Neural-network predictions for materials that may not exist (not first-principles results).

crystal & space group & case & method & remark & result \\
\hline
tetragonal ZnGeP$_{2}$(110) covered by bcc K(110) & - & - & ML-r²SCAN+rVV10 with HSE06 band edges & this method failed a lab check & n-type SBH 1.01 eV \\
tetragonal BaTiO$_{3}$(100) covered by cation-ordered rock-salt Li$_{3}$NbO$_{4}$(110), coincidence cell 4 & - & - & ML-r²SCAN+rVV10 & this method failed a lab check & ideal work of separation 1.39 J m⁻² \\
GdBiZr$_{6}$O$_{16}$ (gadolinium bismuth zirconium oxide) & I$\bar{4}$m2 & - & ML-r2SCAN & - & m$_{h}$* 2.88 m_e \\
Be$_{3}$Ni–Al$_{2}$O$_{3}$ interface & - & - & ML-r2SCAN & a learned potential made the glass; this method failed a lab check & WF_eff 3.75 eV \\
TiMnAuP (titanium manganese gold phosphide) & P4/mmm & - & ML-r²SCAN+rVV10 & - & formation energy -0.63 eV atom⁻¹ \\
Y4SiAg2Au & R-3m & (11-23) surface & ML-r2SCAN & - & E$_{vac}$ − E$_{F}$ 3.25 eV \\
SrTe3 & P-421m & (100) surface, from the bulk band edges & ML-HSE06 & - & valence band maximum below the vacuum level 5.78 eV \\
Pb(111) on top of Hf-terminated aluminium diboride-structured HfB$_{2}$(0001) & - & - & ML-r²SCAN+rVV10 & this method failed a lab check & ideal work of separation 2.65 J m⁻² \\
Mo$_{3}$Ge/Cd$_{2}$SeTe(001) interface & - & - & ML-r2SCAN & - & γ$_{int}$ 1.42 J m⁻² \\
intermetallic Ni$_{4}$Rh$_{3}$Al & R3 & - & ML-r2SCAN & - & predicted E$_{gap}$ 0.00 eV \\
La$_{2}$Nb$_{2}$O$_{7}$ (lanthanum niobium oxide) & Fd$\bar{3}$m & (211) facet & ML-r2SCAN & - & E$_{vac}$ − E$_{F}$ 2.81 eV \\
Ca$_{4}$PtN (calcium platinum nitride) & C2/c & - & ML-r2SCAN & - & shear elastic modulus 18.1 GPa \\